{"formula": "monoclinic Bi₂S₃", "sg": "P2₁/m", "xc": "ML-r2SCAN+rVV10", "frequency of the highest phonon mode [cm-1]": 300}
{"formula": "triclinic SrV₃O₇", "sg": "P1̄", "xc": "ML-r2SCAN+U", "frequency of the highest phonon mode [cm-1]": 871}